Machine-learning estimates, not calculations

surrogate HSE06 gives the Ru_Si–Bi_Si pair in 4H-silicon carbide a pair binding energy (energy released on pairing) for Bi_Si• + Ru_Si•• → (Bi_Si–Ru_Si)••• of -0.75 eV. ML-estimated HSE06 gives the V_N–Lu_Ga pair in gallium nitride (GaN) a pair binding energy (energy released on pairing) for Lu_Ga× + V_N• → (Lu_Ga–V_N)• of 0.35 eV. ML-HSE06 predicts that Be on Al's site next to W on Al's site in alpha-Al2O3 (space group R-3c) has a pair binding energy (energy released on pairing) for neutral defects of 4.71 eV. ML-HSE06 predicts that the Na_i–B_Ga pair in gallium arsenide (GaAs) has a pair binding energy (energy released on pairing) for Fermi energy at mid-gap of -0.09 eV. ML-predicted HSE06 gives the Fe_Si–Ag_Zr pair in zircon-type ZrSiO4 a pair binding energy (energy released on pairing) for Ag_Zr′ + Fe_Si′ → (Ag_Zr–Fe_Si)′′ of 0.6 eV. estimated HSE06 gives the S_O–Al_Zr pair in HZO (HfZrO4) (space group Pc, no. 7) (atomically ordered alloy) a pair binding energy (energy released on pairing) for Fermi level at the host's own trapped hole's level of 3.24 eV. estimated HSE06 gives the In_Hf–Ag_Hf pair in hafnium oxide (HfO2) (space group Pca2_1, no. 29) a pair binding energy (energy released on pairing) for Ag_Hf′′′ + In_Hf′ → (Ag_Hf–In_Hf)′′′′ of -0.32 eV. ML-estimated HSE06 gives the complex formed by an interstitial vanadium atom and an interstitial Na atom in silicon (Si) a pair binding energy (energy released on pairing) for Na_i• + vanadium_i• → (Na_i–vanadium_i)•• of -0.06 eV. ML-HSE06 gives C on Si's site next to interstitial Li in alpha-quartz SiO2 (space group P3221) a pair binding energy (energy released on pairing) for C_Si× + Li_i′ + e⁻ → (C_Si–Li_i)′′ of 2.4 eV. ML-HSE06 gives the Sn_Ga–P_O pair in β-gallium oxide (space group C2/m, no. 12) a pair binding energy (energy released on pairing) for P_O′ + Sn_Ga• → (P_O–Sn_Ga)× of 0.66 eV. estimated HSE06 gives the Be_i–Zn_In pair in cubic indium oxide a pair binding energy (energy released on pairing) for Fermi level at the host's own trapped hole's level of 0.27 eV. surrogate HSE06 predicts that Sc on Zn's site next to a vacancy of Zn in wurtzite ZnO (space group P63mc) has a pair binding energy (energy released on pairing) for Sc_Zn• + V_Zn′′ → (Sc_Zn–V_Zn)′ of 1.15 eV. ML-HSE06 predicts that interstitial F next to interstitial Na in HfSiO4 (space group I41/amd) has a pair binding energy (energy released on pairing) for F_i× + Na_i• → (F_i–Na_i)• of 0.38 eV. ML-estimated HSE06 predicts that the Re_In–Ga_P pair in indium phosphide (InP) has a pair binding energy (energy released on pairing) for Ga_P× + Re_In• → (Ga_P–Re_In)• of 1.23 eV. estimated HSE06 predicts that the As_Si–As_Ge pair in zinc-blende GeSi (atomically ordered alloy) has a pair binding energy (energy released on pairing) for As_Ge• + As_Si• → (As_Ge–As_Si)•• of -0.57 eV. ML-predicted HSE06 predicts that the V_Ca–C_F pair in fluorite calcium fluoride has a pair binding energy (energy released on pairing) for neutral defects of 8.8 eV. estimated HSE06 predicts that Y on Cd's site next to interstitial Cu in zinc-blende CdTe (space group F-43m) has a pair binding energy (energy released on pairing) for Fermi energy at the valence band edge of -0.24 eV. ML-estimated HSE06 predicts that the Re_W–Be_W pair in 2H-tungsten disulfide (space group P6_3/mmc, no. 194) has a pair binding energy (energy released on pairing) for Be_W′ + Re_W• → (Be_W–Re_W)× of 0.65 eV. estimated HSE06 predicts that the Y_Sn–Ca_Sn pair in rutile tin dioxide (space group P4_2/mnm, no. 136) has a pair binding energy (energy released on pairing) for Fermi energy at the conduction band edge of -0.82 eV. ML-predicted HSE06 predicts that Cl on O's site next to Cl on O's site in alpha-SnO (space group P4/nmm) has a pair binding energy (energy released on pairing) for Cl_O• + Cl_O• → (Cl_O–Cl_O)•• of -0.13 eV. ML-estimated HSE06 gives the V_N–S_N pair in β-silicon nitride a pair binding energy (energy released on pairing) for S_N′ + V_N′′ → (S_N–V_N)′′′ of 1.41 eV. surrogate HSE06 gives N on Ge's site next to Zr on Ge's site in diamond-cubic Ge (space group Fd-3m) a pair binding energy (energy released on pairing) for N_Ge• + Zr_Ge× → (N_Ge–Zr_Ge)• of 1.07 eV. ML-predicted HSE06 predicts that the Ag_Zr–Ag_Zr pair in monoclinic zirconia has a pair binding energy (energy released on pairing) for Ag_Zr′′ + Ag_Zr′′ → (Ag_Zr–Ag_Zr)′′′′ of 0.25 eV. ML-estimated HSE06 predicts that Be on Ge's site next to Zr on Ge's site in rutile GeO2 (space group P42/mnm) has a pair binding energy (energy released on pairing) for Be_Ge′ + Zr_Ge× → (Be_Ge–Zr_Ge)′ of 0.36 eV.